{"compound": "RuSiF₇", "space_group": "P1̄, triclinic", "method": "ML-r2SCAN+U+rVV10", "lead of parallel spins over the best other order [meV per magnetic atom]": 0}
{"compound": "Cu₂HgGeTe₄", "space_group": "I4̄2m, tetragonal", "method": "ML-r2SCAN+rVV10", "vibrational free energy (200 K) [meV/atom]": -15.0}